Estimated by a model fitted to DFT

With ML-r2SCAN+rVV10, we obtain for P-62m SrAs(10-10) on Pbcn Rh2S3(010) a work of separation of 1.83 J/m². Calculations on P63/mmc Os(10-10) on P-3m1 Ni2In3(10-10) with ML-r2SCAN+rVV10 yield a work of separation of 4.42 J/m².